formula & space group & method & result \\
\hline
PdAu₂F₆ & P1̄ & ML-r2SCAN+rVV10 shifted to the HSE06 gap & photovoltaic efficiency limit of a 0.5 μm film from direct optical transitions 21.2 % \\
Ru₃Al₅ & I4/mmm & ML-r²SCAN & absorptive part of the interband relative permittivity at 1.25 eV 7.5 \\